A fitted model's guesses for known or invented materials (not calculations):

At the ML-r²SCAN+rVV10 level, Sc₃BSe₆ in P31m, #157 (at 300 K) shows a median v_g of heat-carrying phonons of 2.2 km s⁻¹.